Formula, Functional, Remark, Interfacial work of separation [J m⁻²]
Pa-3 PtAs2(100) on R-3m Bi2GeTe4(0001), ML-r²SCAN+rVV10, this method failed a lab check, 0.46